Within ML-r²SCAN, the CaOsAl2(0 3 1) surface in Immm, no. 71 is found to have a surface energy σ of 1.16 J/m². the Cu(111)–GaS monolayer interface was studied in ML-r²SCAN+rVV10 with HSE06 band edges (remark: this method failed a lab check), where its n-type Schottky barrier equals 0.55 eV.